Estimates from a network trained on simulations for known or invented materials (not simulated directly)

Pm-3m FeCo(110) on Cmcm TlI(010) by ML-r2SCAN+rVV10 with HSE06 band edges (remark: this method failed a lab check) → electron barrier height 0.64 eV
Ge3N4 [P63/m], Sb on Ge's site by ML-r2SCAN with HSE06 band edges (remark: further charges may be stable) → charge-state transition level (1+/0) referenced to the VBM 3.01 eV
InScO$_{3}$ [P6$_{3}$/mmc, #194], Mg replacing Sc by ML-r2SCAN with HSE06 band edges (remark: further charges may be stable) → charge-state transition level (0/1−) referenced to the VBM 0.95 eV
SrCeAu2S6 [Pnna] by ML-r2SCAN → ion-clamped dielectric constant 9.6
Si$_{15}$As$_{26}$Sb$_{11}$Te$_{9}$S$_{39}$ glass by ML-r2SCAN+D3 (remark: a learned potential made the glass) → energy of formation -0.25 eV atom⁻¹
BaMg$_{9}$ScIn$_{5}$ [P4/mmm, #123] by ML-r2SCAN → G 24.9 GPa
RbInSiO$_{4}$(11$\bar{2}$0) surface [R$\bar{3}$, #148] by ML-r2SCAN → surface energy γ 0.76 J/m^2
ordered Ta$_{0.5}$Nb$_{0.5}$Mo [P4/mmm, #123], one niobium and one molybdenum atom with their lattice sites swapped, charge: 0 by ML-r2SCAN → formation energy of a close antisite pair 0.09 eV
Sr$_{2}$GdSi$_{6}$Sb$_{6}$ [Pban, #50] by ML-r2SCAN+rVV10 → bulk elastic modulus 45.4 GPa
Zn$_{3}$SSe$_{2}$(001) surface [C2, #5] by ML-r2SCAN+rVV10 → surface energy γ 0.65 J/m^2
Ra$_{2}$CaRhO$_{6}$ [P2$_{1}$/c, #14], at a temperature of 300 K by ML-r2SCAN → κ$_{lat}$ without phonon-isotope scattering 1.87 W/m-K
TiV5O8 [Cm] by ML-r2SCAN+U and HSE06 → ion-clamped dielectric constant 7.72
GaSn$_{2}$Cl$_{5}$ [Cmcm, #63] by ML-HSE06 → predicted bandgap energy 3.08 eV
gadolinium metaborate (GdB$_{3}$O$_{6}$) [C2/m, #12] by ML-r2SCAN → predicted bandgap energy 4.63 eV
K4Rb8B3N6Cl3 [Pc] by ML-r2SCAN0 → ion-clamped dielectric constant 2.67
LaY$_{2}$V$_{3}$S$_{6}$ [P4$_{3}$, #78] by ML-r2SCAN → conduction-band effective mass 1.23 m₀
FrAsBrF$_{3}$ [P1, #1] by ML-r2SCAN → formation energy -2.19 eV atom⁻¹
interface of Ga$_{0.5}$In$_{0.5}$P with Mg$_{0.375}$Cd$_{0.625}$S, strained to InP (001) by ML-HSE06+SOC (remark: this method failed a lab check) → conduction band lineup (Cd$_{0.625}$Mg$_{0.375}$S measured from In$_{0.5}$Ga$_{0.5}$P) -0.03 eV
amorphous SiO$_{2}$/HfO$_{2}$ with a dipole layer of Zr oxide (3.6×10¹⁴ cations/cm²) by ML-r2SCAN (remark: a learned potential made the glass; this method failed a lab check; the HfO2 is largely crystalline) → threshold voltage shift -0.091 V
Ti$_{10}$B$_{50}$Te$_{40}$ glass by ML-r2SCAN with HSE06's shift (remark: a learned potential made the glass; this method failed a lab check) → predicted optical band gap (Tauc) 1.42 eV
Dy$_{5}$Cr$_{6}$Ga$_{9}$O$_{30}$(111) surface [Ia$\bar{3}$, #206] by ML-PBEsol (remark: 4f levels left out) → ionization energy 5.07 eV
Sr3Ca2EuAlSn5O18 [P21/m], (10-1) surface by ML-r2SCAN → surface energy γ 1.29 J/m^2
palladium (Pd) [Fm$\bar{3}$m, #225], (111)-oriented surface by ML-r2SCAN → r2SCAN-calculated fluorine adsorption energy ΔE_F 0.40 eV
MoB(001)/PrOBr(001) by ML-r2SCAN+rVV10 with HSE06 band edges (remark: this method failed a lab check; 4f levels left out) → electron barrier height 1.69 eV
amorphous Hf77Co14Nb9 oxide by ML-r2SCAN with HSE06's shift (remark: a learned potential made the glass; this method failed a lab check) → predicted optical band gap (Tauc) 4.35 eV
LaAgZn [C2/m] by ML-r2SCAN → predicted bandgap energy 0.00 eV
MnMoF$_{6}$ [R$\bar{3}$m, #166] by ML-r2SCAN+U → predicted bandgap energy 1.99 eV
SrZnOTe [P6$_{3}$mc, #186], Al replacing Zn by an ML model of the study of a defect (r2SCAN, against HSE06's band edges, with one trapped carrier's self-interaction removed) (remark: further charges may be stable) → defect formation energy (DFE) with E$_{F}$ at the center of the band gap, under defect-favoring growth conditions 2.35 eV
CaIr$_{3}$Si$_{7}$ [R$\bar{3}$c, #167] by ML-r2SCAN → predicted bandgap energy 0.00 eV
ZnGa$_{2}$O$_{4}$(110)/NaI(100) interface by ML-r2SCAN+rVV10 with HSE06 band edges → valence band lineup (ZnGa$_{2}$O$_{4}$ measured from NaI) -1.75 eV
CrB(010)/InF$_{3}$(01$\bar{1}$2) by ML-r2SCAN+rVV10 with HSE06 band edges (remark: this method failed a lab check) → electron barrier height 0.72 eV
NiFeGeO$_{4}$ [Imma, #74] by ML-r2SCAN+U (remark: without LO-TO splitting) → highest Γ-point phonon frequency 728 cm⁻¹